Estimates, from a fitted model

Each compound, then its ML-estimated highest optical phonon frequency [cm⁻¹]
DyAsF8 797
AgScP2O7 1225
La2N0.5P0.5Cl3 442
K2SeS4 (P21/c, no. 14) 457
Rb3As5O14 997
K3LuAs2O8 911
LiSi6 506
Sr2Al2B2H2O9 2291